compound & functional & remark & work of adhesion (W_ad) [J/m2] \\
\hline
bilayer ThSe2 & ML-r2SCAN+rVV10 & this method failed a lab check & 0.309 \\
bilayer GeSe2 & ML-r2SCAN+rVV10 & this method failed a lab check & 0.262 \\
bilayer CaHI & ML-r2SCAN+rVV10 & this method failed a lab check & 0.229 \\
2L-Na₂Pd(OH)₆ & ML-r2SCAN+rVV10 & this method failed a lab check & 0.602 \\
2L-YBr₃ & ML-r2SCAN+rVV10 & this method failed a lab check & 0.160 \\
2L-IrNiTe₄ & ML-r2SCAN+rVV10 & this method failed a lab check & 0.747 \\
2L-CrSbSe₄ & ML-r2SCAN+rVV10 & this method failed a lab check & 0.304 \\
2L-As₂BiO₅(OH) & ML-r2SCAN+rVV10 & this method failed a lab check & 0.323 \\
2L-BiSbTe₃ & ML-r2SCAN+rVV10 & this method failed a lab check & 0.308 \\
bilayer Mg2Al2Se5 & ML-r2SCAN+rVV10 & this method failed a lab check & 0.239 \\
bilayer CdPO3F & ML-r2SCAN+rVV10 & this method failed a lab check & 0.291 \\
bilayer CrSiS3 & ML-r2SCAN+rVV10 & this method failed a lab check & 0.270 \\
2L-GeO₂ & ML-r2SCAN+rVV10 & this method failed a lab check & 0.398 \\
2L-AlGeTe & ML-r2SCAN+rVV10 & this method failed a lab check & 0.241 \\
2L-SiLu₂Cl₄ & ML-r2SCAN+rVV10 & this method failed a lab check & 0.208 \\
2L-CNH₃F₃ & ML-r2SCAN+rVV10 & this method failed a lab check & 0.310 \\